Machine-learning estimates, not calculations

At the ML-r2SCAN+rVV10 level, cubic LaSn3(110) on top of orthorhombic InS(100) (remark: this method failed a lab check: work of separation) shows a work of separation per unit area of 1.01 J/m2.
At the ML-r2SCAN+rVV10 level, orthorhombic V3B4(001) on top of cubic ScPt3(100) shows a work of separation per unit area of 4.8 J/m2.
At the ML-r2SCAN+rVV10 level, B20 PdGa(110) on top of monoclinic As2S3(010) (remark: this method failed a lab check: work of separation) shows a work of separation per unit area of 0.77 J/m2.
At the ML-r2SCAN+rVV10 level, C15 ZrW2(110) on top of orthorhombic Gd3NbO7(100) (remark: this method failed a lab check: work of separation) shows a work of separation per unit area of 2.72 J/m2.
According to ML-r2SCAN+rVV10, tetragonal ZrH2(112) on top of hexagonal La(0001) has a work of separation per unit area of 2.17 J/m2.
According to ML-r2SCAN+rVV10, I4/mmm In(110) on Cmcm BaPd(010) has a work of separation per unit area of 1.32 J/m2.
At the ML-r2SCAN+rVV10 level, tetragonal NbP(103) on top of cubic ZrRu(100) shows a work of separation per unit area of 4.1 J/m2.
At the ML-r2SCAN+rVV10 level, hexagonal TaSi2(10-10) on top of tetragonal Ta2Ni(101) shows a work of separation per unit area of 4.97 J/m2.
According to ML-r2SCAN+rVV10, cubic PbS(110) on top of half-Heusler YPtSb(110) has a work of separation per unit area of 1.11 J/m2.
At the ML-r2SCAN+rVV10 level, cubic MgPd(100) on top of cubic ZrN(100) shows a work of separation per unit area of 3.1 J/m2.
At the ML-r2SCAN+rVV10 level, hexagonal VP(10-10) on top of hexagonal TaB2(0001) shows a work of separation per unit area of 3.88 J/m2.
At the ML-r2SCAN+rVV10 level, cubic FeCo(110) on top of tetragonal BaMoO4(001) (remark: this method failed a lab check: work of separation) shows a work of separation per unit area of 1.2 J/m2.